# Predictions of a model fitted to DFT for materials that may not exist (not calculations)

junction between ZnO and In0.25Al0.75N, pseudomorphic on ZnO(0001)
functional: ML-HSE06 + spin-orbit coupling
remark: this method failed a lab check
CBO (In0.25Al0.75N − ZnO): 0.49 eV

In0.3125Ga0.6875P/In0.3125Ga0.6875As0.4375P0.5625 on GaAs(001)
functional: ML-HSE06 + spin-orbit coupling
remark: this method failed a lab check
CBO (In0.3125Ga0.6875As0.4375P0.5625 − In0.3125Ga0.6875P): -0.23 eV

junction between In0.75Al0.125Ga0.125P and GaAs0.5P0.5, pseudomorphic on GaAs(001)
functional: ML-HSE06 + spin-orbit coupling
remark: this method failed a lab check
CBO (GaAs0.5P0.5 − In0.75Al0.125Ga0.125P): 0.21 eV

junction between In0.125Ga0.875As and InAs, pseudomorphic on InP(110)
functional: ML-HSE06 + spin-orbit coupling
remark: this method failed a lab check
CBO (InAs − In0.125Ga0.875As): -0.07 eV

junction between In0.375Ga0.625N and In0.125Al0.6875Ga0.1875N, pseudomorphic on AlN(0001)
functional: ML-HSE06 + spin-orbit coupling
remark: this method failed a lab check
CBO (In0.125Al0.6875Ga0.1875N − In0.375Ga0.625N): 1.32 eV

junction between In0.3125Ga0.6875As0.4375Sb0.5625 and In0.375Al0.625As0.4375Sb0.5625, pseudomorphic on InAs(001)
functional: ML-HSE06 + spin-orbit coupling
remark: this method failed a lab check
CBO (In0.375Al0.625As0.4375Sb0.5625 − In0.3125Ga0.6875As0.4375Sb0.5625): 0.63 eV

In0.5Al0.3125Ga0.1875As/MgS0.6875Se0.3125 on GaAs(001)
functional: ML-HSE06 + spin-orbit coupling
remark: this method failed a lab check
CBO (MgS0.6875Se0.3125 − In0.5Al0.3125Ga0.1875As): 0.53 eV

junction between ZnSe0.25Te0.75 and MgS0.1875Se0.8125, pseudomorphic on InAs(001)
functional: ML-HSE06 + spin-orbit coupling
remark: this method failed a lab check
CBO (MgS0.1875Se0.8125 − ZnSe0.25Te0.75): 0.09 eV

junction between Hg0.125Zn0.375Mg0.5S0.4375Se0.5625 and Si0.25Ge0.75, pseudomorphic on Si(001)
functional: ML-HSE06 + spin-orbit coupling
remark: this method failed a lab check
CBO (Si0.25Ge0.75 − Hg0.125Zn0.375Mg0.5S0.4375Se0.5625): 0.13 eV

junction between Ge and Si0.53125Ge0.46875, pseudomorphic on GaAs(110)
functional: ML-HSE06 + spin-orbit coupling
remark: this method failed a lab check
CBO (Si0.53125Ge0.46875 − Ge): -0.16 eV

junction between InAs and Cd0.6875Mg0.3125S, pseudomorphic on InP(110)
functional: ML-HSE06 + spin-orbit coupling
remark: this method failed a lab check
CBO (Cd0.6875Mg0.3125S − InAs): 0.43 eV

junction between InP0.625Sb0.375 and Zn0.0625Cd0.9375Te, pseudomorphic on ZnTe(001)
functional: ML-HSE06 + spin-orbit coupling
remark: this method failed a lab check
CBO (Zn0.0625Cd0.9375Te − InP0.625Sb0.375): 0.63 eV